Estimates from a network trained on simulations for real and hypothetical materials (not first-principles results)

[ML-HSE] monoclinic Cr₄SnTe₈ in Cm: estimated bandgap = 0.00 eV
[ML-HSE] tetragonal Zn₄Al₂N in I4₁/amd: estimated bandgap = 0.00 eV
[ML-HSE] monoclinic Nd₂CoMnO₆ in C2/m (remark: 4f levels left out): estimated bandgap = 2.44 eV
[ML-HSE] cubic CoGaCr₄S₈ in F4̄3m: estimated bandgap = 1.19 eV